Estimates, from a fitted model

# ML-estimated atomic volume Ω [Å³]; ML-estimated bulk modulus [GPa]; ML-estimated melting point [K]; ML-estimated formation enthalpy [eV/atom]; ML-estimated thermal conductivity κ [W/(m K)]
BaLiP$_{3}$O$_{9}$ (P$\bar{1}$) is 13.1 51 1171 -2.76 1.42
K$_{1.8}$Rb$_{0.2}$GaAs$_{2}$ is 30 23 1024 -0.57 1.06
FeH6Hg6ClNO3 (P-1) is 15.4 37 602 -0.44 0.91
Mn$_{0.95}$Sm$_{0.05}$Sb$_{2}$S$_{4}$ is 23 27 909 -0.52 1.18
Ba$_{2}$Sn$_{2}$Sb$_{3}$As (C2) is 34 39 1040 -0.65 0.96
KSi$_{2}$GaO$_{6}$ (C2/c) is 12.1 90 1592 -2.85 4.44
CeYDySi3 is 23 80 1911 -0.84 6.4
Cu3TeS3F (R3m) is 18.5 59 862 -0.46 0.91
EuSeO$_{4}$ is 14.1 76 1225 -2.12 3.36
Ba$_{3}$Li$_{6}$Ta$_{2}$O$_{11}$ is 12.6 90 1741 -2.85 1.63
BaScGe$_{3}$HO$_{9}$ is 13.5 90 1525 -2.46 2.00
Sn$_{5}$S$_{2}$Cl$_{6}$ is 27 24 608 -0.92 0.65
CaV$_{2}$NiBH$_{3}$O$_{10}$ is 10.3 78 1108 -2.13 2.18
MgSnF6 is 13.5 17 1222 -3.20 6.3
Cs$_{2}$SrMo$_{2}$S$_{8}$ is 30 17 1057 -1.13 0.89
NH$_{4}$BaZr$_{5}$OI$_{2}$ is 17.2 68 1605 -1.29 6.4
NaSmTe$_{2}$ is 32 30 1525 -1.51 1.60
Ba$_{2}$In$_{3}$B is 30 38 1150 -0.37 3.26
Sc$_{2}$WO$_{6}$ is 11.5 190 2271 -3.18 8.2
NaCe$_{2}$BS$_{5}$ is 22 54 1477 -1.80 1.35
Cs$_{2}$SmF$_{5}$ is 23 27 1148 -3.65 1.02
Rb3Ce2P5Se18 is 29 18 944 -0.83 0.69
Zr$_{8}$MnSn$_{3}$Se$_{7}$N$_{5}$ is 18.5 100 1650 -1.40 4.71
Li2H4SC4O4 is 10.1 21 533 -0.90 1.84
NaDyGe$_{3}$O$_{8}$ is 13.2 90 1536 -2.41 2.20
CoH$_{4}$C$_{3}$N$_{2}$F$_{3}$ is 10.5 18 469 -0.73 2.04
Na3CuPHBrO5 is 13.5 41 972 -1.91 1.80
GaCoO$_{3}$ is 9.3 220 1755 -1.77 9.2
Ni$_{0.9}$Co$_{0.1}$Si is 12.1 170 1241 -0.46 40.6
SbH$_{9}$N$_{3}$Cl$_{3}$ is 12.9 14 430 -0.50 1.11
CoCrF$_{5}$ is 12.2 63 1253 -2.66 2.66
MgCu$_{2}$PH$_{7}$O$_{9}$ is 8.8 59 866 -1.50 2.56